Output of a DFT surrogate for materials that may not exist (not simulated directly)

compound	space group	method	result
BaGa2WO6	C2/c, monoclinic	ML-r²SCAN	valence-band hole effective mass 7.9 m0
K5H3S5O14	C2/m, monoclinic	ML-r²SCAN	valence-band hole effective mass 14.3 m0
Ag2Co(PO4)F	Pnma	ML-r2SCAN+U	valence-band hole effective mass 4.7 m0
CrZrTiO6	P4_2nm, tetragonal	ML-r2SCAN+U	valence-band hole effective mass 2.43 m0
AgY5Se8	P-3, trigonal	ML-r²SCAN	valence-band hole effective mass 1.02 m0
SnGeTe2Se8	Amm2, orthorhombic	ML-r2SCAN+rVV10	valence-band hole effective mass 0.79 m0
C18H14O2Mo2	P-1	ML-r2SCAN+rVV10	valence-band hole effective mass 14.5 m0
MgCo2SbO6	R3, rhombohedral	ML-r2SCAN+U	valence-band hole effective mass 5.8 m0
Y2AlRh2F15	P2_13, cubic	ML-r²SCAN	valence-band hole effective mass 37 m0
K3Tm3PuS8	Pm	ML-r2SCAN+rVV10	valence-band hole effective mass 1.54 m0
SrCaCdSb2	Cmc2_1, orthorhombic	ML-r2SCAN+rVV10	valence-band hole effective mass 0.321 m0
V2Mo3AsH3O18	Amm2, orthorhombic	ML-r²SCAN	valence-band hole effective mass 6.0 m0
Cs2Rb3CuSe2	P4/m, tetragonal	ML-r2SCAN+rVV10	valence-band hole effective mass 3.07 m0
MoP4O12	R3, rhombohedral	ML-r2SCAN+U	valence-band hole effective mass 17.6 m0
RbMnF4	P4/n, tetragonal	ML-r2SCAN+U	valence-band hole effective mass 3.21 m0
Cs2Ca(CO3)2	R-3m, rhombohedral	ML-r²SCAN	valence-band hole effective mass 3.03 m0
SrFePb2O4	I-4	ML-r²SCAN	valence-band hole effective mass 5.7 m0
Rb3La2ScSe6	C2/m, monoclinic	ML-r2SCAN+rVV10	valence-band hole effective mass 1.00 m0
KScAs2O7	P2_1/c, monoclinic	ML-r²SCAN	valence-band hole effective mass 8.0 m0
Gd6Te7Mo2F7	Pnma, orthorhombic	ML-r2SCAN+U	valence-band hole effective mass 2.05 m0
Ni2(MnO3)F2	Pnma, orthorhombic	ML-r²SCAN	valence-band hole effective mass 5.2 m0
Bi2Te3	P-3c1	ML-HSE06 with spin-orbit coupling where it matters, averaged at 300 K, over all directions	⟨mh*⟩ (HSE06) 0.321 m0
C4H20B6N2O14	P-1, triclinic	ML-r2SCAN+rVV10	valence-band hole effective mass 17.9 m0
Cs4Pd2ICl4F3	P2, monoclinic	ML-r2SCAN+rVV10	valence-band hole effective mass 5.2 m0
Ca2Zn2Se2Br2O11	P2_1/c, monoclinic	ML-r²SCAN	valence-band hole effective mass 8.1 m0
potassium hexabromostannate(IV)	P4/mnc, tetragonal	ML-r2SCAN+rVV10	valence-band hole effective mass 1.72 m0
TaTeBr9	P21/m	ML-r2SCAN+rVV10	valence-band hole effective mass 3.4 m0
CaSc2V3O12	P-1	ML-r2SCAN+U	valence-band hole effective mass 7.4 m0
Rb3Ba2PaTe6	C2/m, monoclinic	ML-r2SCAN+rVV10	valence-band hole effective mass 2.46 m0
K2TlScH6	R3, rhombohedral	ML-r2SCAN+rVV10	valence-band hole effective mass 0.93 m0
Cs2LiAsO4	Fddd, orthorhombic	ML-r2SCAN+rVV10	valence-band hole effective mass 7.7 m0
BaCa7W8O32	P-4, tetragonal	ML-r²SCAN	valence-band hole effective mass 7.1 m0